# Neural-network predictions (not first-principles results)

amorphous Ge49Ti35Hf8Te8 oxide was studied in ML-DFT (r2SCAN) (remark: a learned potential made the glass), where its static dielectric constant equals 12.2. the Y₂Au/GaN(0001) interface was studied in ML-r2SCAN with HSE06 band edges (remark: this method failed a lab check), where its electron barrier equals 0.93 eV. amorphous Nb43Mo35Si22 oxide was studied in ML-r2SCAN+rVV10 (remark: a learned potential made the glass), where its density equals 3.84 g/cm³. Within ML-DFT (r2SCAN), potassium magnesium protactinium selenide (K₃Mg₂PaSe₆) (#12) is found to have a shear modulus of 21.8 GPa.